A fitted model's guesses for possibly hypothetical materials.

ML-r2SCAN+rVV10 run on BeSe(110) [F-43m]/HgCdTe2(100) [P-4m2] [zincblende (110)] stack (remark: this method failed a lab check) finished: work of separation (WoS) = 0.2 J m-2
ML-r2SCAN+rVV10 run on ZnAl2O4(111) [Fd-3m]/TbZn(110) [Pm-3m] stack (remark: this method failed a lab check) finished: work of separation (WoS) = 3.1 J m-2
ML-r2SCAN+rVV10 run on V3Sb(100) [Pm-3n]/Ca4Al6O13(100) [I-43m] stack (remark: this method failed a lab check) finished: work of separation (WoS) = 1.7 J m-2
ML-r2SCAN+rVV10 run on Mo2N(001) [I4_1/amd]/OsAs2(101) [Pnnm] stack (remark: this method failed a lab check) finished: work of separation (WoS) = 3.1 J m-2
ML-r2SCAN+rVV10 run on YF3(101) [Pnma]/KO(111) [Cmce] stack (remark: this method failed a lab check) finished: work of separation (WoS) = 0.5 J m-2
ML-r2SCAN+rVV10 run on ZrO2(100) [Pca2_1]/SnO(001) [P4/nmm] stack (remark: this method failed a lab check) finished: work of separation (WoS) = 0.5 J m-2
ML-r2SCAN+rVV10 run on CuGaS2(110) [I-42d]/La3TaO7(001) [Cmcm] stack (remark: this method failed a lab check) finished: work of separation (WoS) = 1.2 J m-2
ML-r2SCAN+rVV10 run on Zn2V2O7(021) [C2/m]/NdS2(100) [P2_1/c] stack (remark: this method failed a lab check) finished: work of separation (WoS) = 1.0 J m-2